Surrogate-model predictions

YOF (R-3m), Mn on interstitial sites carrying total charge +3, rhombohedral by ML-predicted r2SCAN → energy barrier for diffusion (excluding formation) 1.98 eV
monoclinic HfO2, interstitially diffusing N [-1] by ML-predicted HSE06 → long-range migration barrier 2.09 eV
ZnTe, Be_i with charge +2, zinc-blende by ML-predicted r2SCAN → migration enthalpy 0.51 eV
AlAs (F-43m), Sn migration by the interstitial mechanism, zinc-blende, charge 0 by ML-HSE06 → energy barrier for diffusion (excluding formation) 1.03 eV
SiC, interstitial Ca atom, q = +2, 3C by estimated r2SCAN → migration enthalpy 2.21 eV
litharge-type SnO, Ti atom at an interstitial site, q = +1 by estimated r2SCAN → migration barrier 0.93 eV
wurtzite GaN, interstitially diffusing Ru with charge 0 by ML-estimated r2SCAN → migration barrier 1.3 eV
wurtzite BeO, mobile interstitial N with charge +3 by surrogate r2SCAN → energy barrier for diffusion (excluding formation) 2.31 eV